Task: estimate the ML-r²SCAN result for S-doped Rh at 650 K.
Answer: ΔG_seg at grain boundaries -1.56 eV

Task: estimate the ML-r²SCAN result for Cr-doped Ta at 500 K.
Answer: ΔG_seg at grain boundaries -0.63 eV

Task: estimate the ML-r²SCAN result for In-doped Al at 500 K.
Answer: ΔG_seg at grain boundaries -0.51 eV

Q: What does ML-r²SCAN give for Mn-doped Co at 800 K?
A: The ΔG_seg at grain boundaries is -0.25 eV.

Task: estimate the ML-r²SCAN result for H-doped Ta at 750 K.
Answer: ΔG_seg at grain boundaries -0.60 eV

Task: estimate the ML-r²SCAN result for O-doped Ni at 550 K.
Answer: ΔG_seg at grain boundaries -1.32 eV

Task: estimate the ML-r²SCAN result for Zr in Al at 400 K.
Answer: ΔG_seg at grain boundaries -0.47 eV

Q: What does ML-r²SCAN give for Ir-doped Pd at 700 K?
A: The ΔG_seg at grain boundaries is -0.13 eV.

Q: What does ML-r²SCAN give for F-doped Al at 550 K?
A: The ΔG_seg at grain boundaries is -0.76 eV.

Q: What does ML-r²SCAN give for O in Ti at 400 K?
A: The ΔG_seg at grain boundaries is -0.13 eV.

Task: estimate the ML-r²SCAN result for Sb in Cu at 450 K.
Answer: ΔG_seg at grain boundaries -0.75 eV

Q: What does ML-r²SCAN give for Ti-doped Cu at 750 K?
A: The ΔG_seg at grain boundaries is -0.43 eV.